Estimates for ideal, clean interfaces

Crystal & Method & Remark & Result \\
\hline
F-43m TiNiSn(100) on C2/c Li3TaO4(001) & ML-r2SCAN+rVV10 & - & separation work 1.25 J m⁻² \\
I-42d MgGeAs2(100) on P63mc InN(11-20) & ML-r2SCAN+rVV10 & - & separation work 1.65 J m⁻² \\
RuAl(110) on a LaInO3(010) substrate & ML-r2SCAN+rVV10 & this method failed a lab check: a work of adhesion's change between two substrates & ideal work of separation (W_sep) 2.55 J m⁻² \\
Ca(001) on Ti-ended Ti2SC(0001) (211 MAX structure) & ML-r2SCAN+rVV10 & this method has passed no lab check, and failed one on pairs that react & ideal work of separation (W_sep) 1.88 J m⁻² \\
P6/mmm CoSn(20-21)/P63/mmc Re(10-11) & ML-r2SCAN+rVV10 & - & separation work 4.12 J m⁻² \\
P63/mmc V2AlC(0001)/Cm ScAl3N4(010) [wurtzite (11-20)] & ML-r2SCAN+rVV10 & this method failed a lab check: work of separation & separation work 2.82 J m⁻² \\
P63/mmc Os(10-10)/P42/mnm TaO2(110) & ML-r2SCAN+rVV10 & - & separation work 2.54 J m⁻² \\
P-3m1 Ag2F(01-11)/I-42d AgGaSe2(101) & ML-r2SCAN+rVV10 & this method failed a lab check: work of separation & separation work 1.05 J m⁻² \\
Pm-3m HfRu(110)/Im-3 CoSb3(110) & ML-r2SCAN+rVV10 & this method failed a lab check: work of separation & separation work 2.79 J m⁻² \\
P4/nmm Ta2Se(001)/Fm-3m Yb(110) & ML-r2SCAN+rVV10 & - & separation work 1.06 J m⁻² \\
I41/amd TaBO4(110)/R-3m B6O(10-11) & ML-r2SCAN+rVV10 & - & separation work 3.2 J m⁻² \\
I4/mcm Nb5Si3(100) on I4/mcm Fe2B(101) & ML-r2SCAN+rVV10 & - & separation work 4.18 J m⁻² \\